## orthorhombic Li2NiO2 [Cmc21]
ML-r²SCAN+U+rVV10 and HSE06 results
static k value: 7.6

## V2W3O14 [P21/m]
ML-r²SCAN+U and HSE06 results
static k value: 47.1

## tetragonal Ga2SbP [I-42d]
ML-r²SCAN and r²SCAN+rVV10 results
static k value: 13.8

## tetragonal SrGaF5 [P4/mmm]
ML-r2SCAN results
static k value: 7.4

## monoclinic MgLa2OsO6 [P21/c]
ML-r²SCAN and HSE06 results
static k value: 20.8

## monoclinic Ba2GdUO6 [C2]
ML-r²SCAN+U results
static k value: 23.4

## triclinic LiWO2(AsO4) [P-1]
ML-r2SCAN results
static k value: 12.8

## monoclinic LiMo3N4 [Pc]
ML-r²SCANh results
static k value: 23.0

## Mg14BaSrO16 [Pmmm]
ML-r²SCAN+U and HSE06 results
static k value: 19.1

## rhombohedral Ba3W2O9 [R-3c]
ML-HSE06 results
static k value: 17.4

## orthorhombic CuHgBe2AlTe5 [C222]
ML-r²SCANh results
static k value: 10.5

## Sr5BiP2F [I4/mcm]
ML-r2SCAN results
static k value: 23.2

## V2SnTe3Se4S8 [P1]
ML-r²SCAN+U+rVV10 and HSE06 results
static k value: 14.1

## tetragonal RbK(OH)2 [I4/m]
ML-r2SCAN results
static k value: 8.8

## monoclinic Sr4Te3S [Cc]
ML-r²SCAN and r²SCAN+rVV10 results
static k value: 11.3

## NdBN3H3 [P42/m]
ML-r2SCAN results
static k value: 11.9